## Zr3BN5 (C2/m)
ML-DFT (r2SCAN) results
predicted energy gap: 1.2 eV

## P-62m TaN(10-11) on Fd-3m Ag2MoO4(110)
ML-r2SCAN+rVV10 with HSE06 band edges results
remark: this method failed a lab check
n-type Schottky barrier height: 1.5 eV

## SrCaNb10 (Pmmm)
ML-DFT (r2SCAN) results
plasma frequency ωp: 3.9 eV

## two-layer GeS
ML-r2SCAN+rVV10 results
remark: this method failed a lab check
work of separation: 0.46 J/m^2

## La(111)/TaC(110)
ML-r2SCAN+rVV10 results
remark: this method failed a lab check
work of separation: 4.0 J/m^2

## HfSnO4 (I-4m2, no. 119), neutral Sn vacancy, Sn-rich growth conditions
ML-r2SCAN+U results
defect formation energy: 11.8 eV

## As10Sb90 glass
ML-r2SCAN with HSE06's shift results
remark: a learned potential made the glass; this method failed a lab check
predicted Tauc bandgap Eg: 0.4 eV

## W in Al at 750 K
ML-DFT (r2SCAN) results
free energy change per solute atom on segregation from the bulk to grain boundaries: -0.3 eV

## CrMo3 (Imm2, no. 44)
ML-DFT (r2SCAN) results
bulk modulus B: 237 GPa

## 48.5TiO2·18.2Nb2O5·17.4Ga2O3·15.9Ta2O5 glass
ML-r2SCAN with HSE06's shift results
remark: a learned potential made the glass; this method failed a lab check
predicted Tauc bandgap Eg: 4.3 eV

## Sc3InN(110)/BiF3(100) Schottky contact
ML-r2SCAN+rVV10 with HSE06 band edges results
remark: this method failed a lab check
n-type Schottky barrier height: 1.5 eV

## Cd0.875Mg0.125S0.9375Te0.0625/Zn0.125Mg0.875S0.25Se0.75 on Hg0.4375Cd0.5625S(001)
ML-HSE06 + spin-orbit coupling results
remark: this method failed a lab check
valence band offset (Cd0.875Mg0.125S0.9375Te0.0625 relative to Zn0.125Mg0.875S0.25Se0.75): 0.4 eV

## Si0.8125Ge0.1875/MgS on Ge(110)
ML-HSE06 + spin-orbit coupling results
remark: this method failed a lab check
conduction band offset (MgS relative to Si0.8125Ge0.1875): 0.7 eV

## Fe3AgY(111) surface (Pm-3m, no. 221)
ML-DFT (r2SCAN) results
work function Φ: 3.7 eV

## BiSnTe3 (P-31m, no. 162), Te vacancy
ML-hybrid DFT (HSE06) results
remark: further charges may be stable
donor level (0/1+) above Ev: 0.2 eV

## CeZr6Se14 (Pmm2, no. 25)
ML-r2SCANh results
remark: without LO-TO splitting
highest optical phonon frequency at Γ: 245 cm⁻¹